{"formula": "orthorhombic ZnAlAsS", "sg": "I212121, no. 24", "case": "(012) surface", "xc": "ML-r²SCAN+rVV10", "surface energy σ [J/m^2]": 0.85}